At the ML-r2SCAN+rVV10 with HSE06 band edges level, In(101) on Al2O3(100) (β-gallia structure) shows an n-type SBH of 2.43 eV.
At the ML-r2SCAN+rVV10 with HSE06 band edges level, Ir(001) on LaInO3(010) (orthorhombic perovskite type) shows an n-type SBH of 1.97 eV.